compound	functional	remark	E_c(AgNb0.75Sb0.25O3) - E_c(NaNbO3) [eV]
NaNbO3/AgNbxSb1−xO3 (x = 0.75) heterojunction, pseudomorphic on KTaO3(001)	an ML model of a dielectric-dependent hybrid+SOC	this method failed a lab check	-0.2